At the ML-r2SCAN+rVV10 level, CsTaSiS₅ [P-1] shows an E_f of -1.15 eV per atom. At the ML-r²SCAN level, a titanium monoantimonide(21-31) slab [P6₃/mmc] shows a surface energy γ of 1.16 J/m². At the ML-r2SCAN with HSE06 band edges level, the AlN(10-10)–YS interface (remark: this method failed a lab check) shows an n-type Schottky barrier of 2.14 eV. At the ML-r²SCAN level, Ti3Ag on amorphous HfO2 (remark: a learned potential made the glass) shows an unrelaxed W_ad of 3.16 J/m².